Values estimated by a neural network for known or invented materials.

tetragonal GeO2 (110)/hexagonal BaNiO3 (11-20) junction by ML-r2SCAN+rVV10 (remark: this method failed a lab check) => ideal work of separation (W$_{sep}$) 1.4 J m⁻²